Surrogate-model predictions

Crystal	Space group	Case	Functional	Remark	(0/1−) acceptor level above the valence band [eV]
β-Ga₂O₃	C2/m	F-N pair (Fᵢ–Nᵢ)	estimated HSE06 hybrid DFT	shallow levels aren't counted	3.06
diamond (C)	-	Si at a substitutional site complexed with vanadium at a substitutional site	surrogate HSE06 hybrid DFT	shallow levels aren't counted	3.92